Estimates, from a fitted model

# ML-estimated E_g [eV]; ML-estimated polycrystalline Young's modulus [GPa]; ML-estimated total thermal conductivity [W/mK]; ML-estimated hardness [GPa]
Ge2Ru0.7Ir0.3 is 0.41 209 3.62 6.6
monoclinic Ag2CdSnTe3S [Cm] is 0.86 34.6 0.55 1.4
Ba0.31Sr0.69ZnO2 is 3.93 117 1.82 5.6
AlGe4AgS6 is 1.96 45.8 0.80 2.2
Dy3AlO6 is 5.95 192 3.76 10
BaReSnTeO4 is 1.06 81 2.25 4.7
NbCu3Te3.71Se0.29 is 1.36 57 2.56 3.0
LiLaSiSe4 is 2.77 48.5 1.02 2.6
CoCuF4 is 4.04 85 3.35 3.1
SrCl2O2 [Ccce] is 3.71 37.7 1.36 1.3
La2HfO5 is 5.08 160 3.50 7.4
CsFe3P2S10 is 1.70 37.4 1.71 2.3
monoclinic Pb2ScSbO6 [P21/c] is 2.74 173 2.28 5.8
CdGaBiS4 is 1.98 51 0.86 2.2
La9As5O5 is 1.08 95 2.53 4.8
TlCeNiO4 is 1.91 131 2.31 6.6
GaSnS is 1.23 51 7.4 1.9
TiOCl0.6F0.4 is 1.87 79 3.58 5.7
NaLi4Y3Se7 is 2.53 61 1.75 2.1
MoSO is 1.76 156 26.1 8
K2NaYI6 is 3.69 16.0 0.55 0.61
Na3Y0.25Sc0.75Br6 is 4.05 21.6 0.76 0.73
GeHgSbSe4 is 1.41 36.9 0.53 1.1
La2Y3Ag3W2S13 is 1.55 75 1.00 2.9
Ag1.8Se0.8S0.2 is 0.48 36.2 0.241 0.43
Na0.2S0.8 is 2.43 19.4 1.40 0.71
SnAlLaO4 is 3.28 125 2.33 6.4
HfK2Cl6 is 5.06 21.3 1.06 0.77
Cd0.99Cu0.01S is 2.41 47.5 10.8 1.2
SrSn0.05HgGe0.95Se4 [Ama2] is 2.33 43.5 0.54 1.8
Sr7.9269Zn0.0801Ge2.043Bi7.949Se24 is 0.73 51 0.462 1.3
KGdSe2 is 3.10 56 2.30 1.5